Rough figures, taken from calculations and perturbed at random

| Crystal | Space group | System | Theory | Remark | Result |
|---|---|---|---|---|---|
| monoclinic HfO2 | - | complex of a Zr_Hf substitution and a missing O atom | approximate HSE06 | - | binding energy (positive if they attract) (Zr_Hf(-1) + v_O(-1) → Zr_Hf–v_O(-2)) 0.24 eV |
| θ-Al2O3 | - | H_i defect immediately neighbouring one F atom in place of a host O atom | approximate HSE06 | - | binding energy evaluated at mid-gap -0.19 eV |
| wurtzite GaN | P63mc | F at a N site paired with Ge replacing a Ga atom | approximate HSE06 | - | binding energy (Fermi level at the conduction band's bottom) 0.93 eV |
| HfSiO4 | I41/amd | P on Si's site next to Ti on Hf's site | approximate HSE06 | P_Si–Ti_Hf(-5) may not be converged; some electrons of P_Si(-3) may be the host's own | energy gain upon P_Si(-3) + Ti_Hf(-2) → P_Si–Ti_Hf(-5) -0.4 eV |
| 4H-SiC | - | N_C-O_i pair | approximate HSE06 | - | association energy for N_C(+1) + O_i(0) → N_C–O_i(+1) 0.64 eV |
| baddeleyite (ZrO2) | - | Nb occupying one Zr site directly beside one Mg atom in place of a host Zr atom | approximate HSE06 | - | E_B (neutral) 2.32 eV |
| c-Si | - | extra F atom between lattice sites as a nearest neighbour of the V_Si defect | approximate HSE06 | - | binding energy of the complex formed via v_Si(0) + F_i(+1) → v_Si–F_i(+1) 1.84 eV |
| wurtzite ZnO | - | Si_Zn-H_i complex | approximate HSE06 | - | binding energy for E_F pinned at the conduction band's bottom -0.44 eV |
| HfZrO4 | Pc | substitutional Al on the Zr sublattice paired with W in place of one Hf atom, an ordered alloy | approximate HSE06 | - | complex binding energy for total charge +2 0.35 eV |